| Crystal | Space group | Method | Remark | Predicted Eg [eV] |
|---|---|---|---|---|
| Al7 In7 P1 Se24 Y1 | P-1 | ML-DD-RSH-CAM with spin-orbit coupling | - | 2.04 |
| ThZn8Cd4Co15HS37 | R-3m | ML-HSE06 | - | 1.57 |
| I8 In2 Sn1 | C2/m | ML-HSE06 | - | 2.27 |
| F6 Nd1 Pr1 | C2 | ML-HSE06 | 4f levels left out | 9.64 |
| magnesium orthotellurate (Mg3TeO6) | R-3 | ML-DD-r2SCANH with spin-orbit coupling | - | 6.99 |
| Bi1 Ca2 O12 Y1 Zr2 | I41/a | ML-HSE06 | - | 3.20 |
| Fr2S | Fm-3m | ML-HSE06 | - | 2.33 |
| Cd1 Pd1 S1 | P213 | ML-HSE06 | - | 0.08 |
| Cu1 I2 Pb1 | I-42d | ML-HSE06+D3 | - | 2.05 |
| Cs2 K6 P3 Rb1 | P-3m1 | an ML model of an optimally tuned hybrid with spin-orbit coupling | - | 1.53 |
| Au1 O8 Sc1 V2 | C2221 | ML-HSE06 | - | 3.05 |
| Mn1 P2 Si7 Zn1 | P21/m | ML-HSE06 | - | 0.72 |
| Ga8 Lu3 Os3 Sb1 | Pm-3m | ML-HSE06 | - | 0.00 |
| CH5SeSBr3 | P21/m | ML-HSE06 | - | 2.49 |
| Br6 Mg1 Sr2 | P42/mmc | ML-HSE06 | - | 5.04 |
| Ca2 Cl1 F7 Rb4 | P63 | ML-HSE06 | - | 6.99 |
| Cs3C14 | R-3 | ML-HSE06 | - | 0.00 |
| Al1 Cu2 La1 O4 | P-3m1 | ML-DD-r2SCANH with spin-orbit coupling | - | 3.46 |
| Cl6 Cs1 Ni1 Sc1 | P312 | ML-HSE06 | - | 4.67 |
| Br4 Na1 O1 Os1 | C2/m | ML-HSE06 | - | 0.69 |
| C3H8N10O4 | P-1 | ML-HSE06 | - | 3.66 |
| Ce1 Rb1 S3 Zn1 | Cmcm | ML-DD-RSH-CAM with spin-orbit coupling | - | 4.30 |
| Bi2 Se2 Te1 | P21/c | ML-HSE06 | - | 1.17 |
| Al1 Ba2 Mg1 N3 | P-1 | ML-HSE06 | - | 2.38 |
| Cd1 In4 Mg1 Sb8 Si2 | P1 | ML-DD-r2SCANH with spin-orbit coupling | - | 0.78 |
| Co1 Mn3 N4 | Cmmm | ML-HSE06 | - | 0.00 |
| Ba2 Cr1 O6 V1 | Fm-3m | ML-HSE06 | - | 2.09 |
| C2H7N11 | P-1 | ML-HSE06 | - | 5.03 |
| Ca7 F33 Na1 Pb1 Se1 Y6 | R-3 | ML-HSE06 | - | 6.08 |
| Br4 Fr2 Mn1 | P21/m | ML-HSE06 | - | 4.55 |
| Cr2 Mn3 O24 P6 Sn1 | P1 | ML-HSE06 | - | 1.49 |
| DyS | Fm-3m | ML-HSE06 | 4f levels left out | 0.00 |